# Properties predicted by machine learning for possibly hypothetical materials (not calculations)

Q: What does ML-r2SCAN+rVV10 give for Y2MgSe4 spinel?
A: The highest LO phonon frequency at Γ is 290 cm^-1.

Task: estimate the ML-r2SCAN result for ZnTa2O6 (P-31m).
Answer: highest LO phonon frequency at Γ 779 cm^-1

Q: What does ML-r2SCAN give for Gd2TiO4Te (Pbcm)?
A: The highest LO phonon frequency at Γ is 770 cm^-1.

Q: What does ML-r2SCAN+U give for ReHfF6 (C2)?
A: The highest LO phonon frequency at Γ is 657 cm^-1.

Q: What does ML-r2SCAN give for Gd(SeO3)F (P21/c)?
A: The highest LO phonon frequency at Γ is 852 cm^-1.

Task: estimate the ML-r2SCAN+U result for VAs2O7 (R-3m).
Answer: highest LO phonon frequency at Γ 1017 cm^-1

Q: What does ML-r2SCAN give for Ba4TiPtO8 (P-4m2)?
A: The highest LO phonon frequency at Γ is 751 cm^-1.

Task: estimate the ML-r2SCAN result for Mg2NbN3 (C2/c).
Answer: highest LO phonon frequency at Γ 847 cm^-1

Q: What does ML-r2SCAN give for SrTaF7 (Pa-3)?
A: The highest LO phonon frequency at Γ is 660 cm^-1.

Task: estimate the ML-r2SCAN+rVV10 result for TlYSe2 (R-3m).
Answer: highest LO phonon frequency at Γ 222 cm^-1

Task: estimate the ML-r2SCAN result for AgCd2AlSe4 (Pmn21).
Answer: highest LO phonon frequency at Γ 376 cm^-1

Task: estimate the ML-r2SCAN+rVV10 result for Ca2Y2Se5 (R-3m).
Answer: highest LO phonon frequency at Γ 279 cm^-1

Q: What does ML-r2SCAN give for NaInMo2O8 (C2/c)?
A: The highest LO phonon frequency at Γ is 964 cm^-1.

Task: estimate the ML-r2SCAN result for ErYS3 (Pnma).
Answer: highest LO phonon frequency at Γ 358 cm^-1

Task: estimate the ML-r2SCAN result for KSCN (Pnma).
Answer: highest LO phonon frequency at Γ 2165 cm^-1

Task: estimate the ML-r2SCAN+U result for LiScGe2O6 (C2/c).
Answer: highest LO phonon frequency at Γ 942 cm^-1